Output of a DFT surrogate for known or invented materials (not calculations)

According to ML-r2SCAN+rVV10, Hf3Zn2 (P42/mnm) has a shear modulus of 62 GPa.
At the ML-r2SCAN with hybrid band edges level, amorphous Si0.6Ca0.4O1.6 on Si (remark: a learned potential made the glass; this method failed a lab check) shows an electron barrier of 2.28 eV.
At the ML model of the study of adsorption in HSE06 (starting from r2SCAN's structures) level, the (010) face of monoclinic CaInMnFeO₆ (Pc, #7) shows an adsorption energy of CO by HSE06 of -0.85 eV.
According to ML-r2SCAN+U and HSE06, triclinic Mn₈Ga₃Sb₃PtO₂₄ (P1̄, #2) has a static dielectric constant of 13.8.
At the ML-r²SCAN level, hexagonal Sr₃(AlO₃)As (P6₃/mmc, #194) shows a shear modulus of 45.8 GPa.
According to ML-r²SCAN, tetragonal ScRh₂P₂ (I4/mmm, #139) has a bulk modulus of 187 GPa.
At the ML-r²SCAN level, orthorhombic Y₃ScSn₂C (Immm, #71) shows a formation energy of -0.88 eV/atom.
According to ML-PBEsol, hexagonal HfErBe₄ (P6/mmm, #191) has a shear modulus of 77 GPa.
At the ML-r2SCAN+rVV10 level, amorphous Ge₀.₄₁Se₀.₃₂Ba₀.₂₇ (remark: a learned potential made the glass) shows a Young's modulus of 34.4 GPa.
At the ML-HSE06 with spin–orbit coupling level, Si0.09375Ge0.90625/GaAs on GaAs(001) (remark: this method failed a lab check) shows an electron barrier from the first layer into the second of -0.01 eV.
At the ML-r2SCAN+rVV10 level, Sn(100)/RuSi(110) (remark: this method failed a lab check) shows a work of separation of 1.75 J/m².
According to ML-r2SCAN+rVV10 with HSE06 band edges, Fm-3m Pt(111) on Fm-3m Ar(111) (remark: this method failed a lab check) has an electron barrier of 4.66 eV.
At the ML-r²SCAN level, orthorhombic La₃Ti₁₈Cd₃In₄ (Amm2, #38) shows a plasma frequency of 1.39 eV.
At the ML-r²SCAN level, the (110) face of orthorhombic BaGa₂O₄ (Cmc2₁, #36) (from the bulk band edges) shows an ionization potential of 6.41 eV.
According to ML-r²SCAN, CaNiGe2O6 (P212121) has a shear modulus of 54 GPa.
According to ML-r²SCAN, the (221) face of orthorhombic Pd₃Mg₅ (Cmmm, #65) has a work function of 4.02 eV.